Estimates, from a fitted model

Room-temperature ML-estimated lattice thermal conductivity κ_L of KZn4Sb3: 0.84 W/(m K)